Q: What does ML-hybrid DFT (HSE06) give for the (0001) surface of CaHf(BO3)2 (space group R-3) (from the bulk band edges)?
A: The ionization energy is 5.97 eV.

Task: estimate the ML-DFT (r2SCAN) result for the (010) face of CsBiO2 (space group Pbcm) (from the bulk band edges).
Answer: ionization energy 4.14 eV

Task: estimate the ML-hybrid DFT (HSE06) result for the (110) surface of Ga3Si2O8Br (space group Pnma) (from the bulk band edges).
Answer: ionization energy 9.45 eV

Q: What does ML-hybrid DFT (HSE06) give for the (001) face of niobium oxyphosphate (space group C2/c) (from the bulk band edges)?
A: The ionization energy is 9.83 eV.